Learned estimates of DFT results for materials that may not exist:

ML-r2SCAN gives hexagonal SrZr2(11-22) surface in P6/mmm a WF of 2.87 eV.